Wherever a method is named below, the value is a machine-learned estimate of what it would give, not a calculation or measurement. Some random noise has been added.

ML-estimated r2SCAN+rVV10 relaxed separation energy per unit area for the Cr(110)/CaF2(111) (fluorite structure) boundary decorated with a sheet density of 3.0e14 H atoms per cm² (remark: this method failed a lab check: a work of adhesion's change between two substrates): about 0.4 J/m2.
Property: binding energy (separated minus paired, all defects neutral); system: the Cu_i defect immediately neighbouring an extra W atom between lattice sites in hexagonal La2O3; ML-estimated HSE06 value: 0.8 eV.
For reference, the ML-estimated HSE06 defect-defect binding energy for one Cu atom in place of a host Ge atom next to substitutional Mo on the Ge site in germanium (remark: all defects neutral) is 0.14 eV.
Evaluating the pair binding strength (energy by which the neutral pair lies below its separate neutral constituents) for a defect pair in Y2O3 with the V_Y defect next to the Ba-on-Y substitution with ML-estimated HSE06 gives -1.63 eV.
We report the ML-estimated HSE06 pair binding strength (energy by which the neutral pair lies below its separate neutral constituents) for Se occupying one O site paired with interstitial B at nearest-neighbour distance in rutile SnO2 as -0.42 eV.
We consider the Ru interstitial at the boundary between Si(111) and a film of WB2 (relaxed from COD 1510852) (remark: an idealized interface), for which the ML-estimated r2SCAN segregation energy (negative when the best interface site is more stable than a site inside the semiconductor) is -2.5 eV.
If ML-estimated r2SCAN is used for the Bi-on-Ge substitution at the buried interface of In-covered Ge(110) (remark: an idealized interface), the resulting segregation energy (dopant energy at the best interface site minus that inside the semiconductor) is -1.3 eV.
ML-estimated HSE06 puts the pair stabilization energy (energy saved by combining two neutral defects into a neutral complex) for a pair of adjacent defects in zinc-blende ZnTe comprising interstitial F and an extra Cr atom between lattice sites at about 1.9 eV.
Going by ML-estimated HSE06, the defect-defect binding energy for a pair of adjacent defects in Cu2O (Pn-3m) comprising the C_O substitutional defect and Mo substituting for Cu (remark: all defects neutral) should be 2.64 eV.
If ML-estimated HSE06 is used for the 1NN complex of the vanadium interstitial with a single Ca atom replacing Al in Al2O3 (R-3c), the resulting binding energy (drop in energy from two distant neutral defects to one neutral pair) is 6.42 eV.
Note that the ML-estimated HSE06 pair stabilization energy (energy saved by combining two neutral defects into a neutral complex) for one W atom in an interstitial position directly beside Li at an interstitial site in SiGe, ordered as zinc blende (the real alloy is random) is about 0.46 eV.
The ML-estimated r2SCAN result for the dopant segregation energy (positive if the dopant prefers the semiconductor interior to every interface site) of an interstitial F atom at the buried interface of Cu-covered Si(001) (remark: an idealized interface) is -1.6 eV.
